* orthorhombic RbSrYO3 (Pnma, no. 62), (201) slab: ML-r²SCAN valence band maximum below the vacuum level 3.39 eV
* NaInSi2O6 (C2/c), (11-1) surface: ML-r²SCAN valence band maximum below the vacuum level 6.55 eV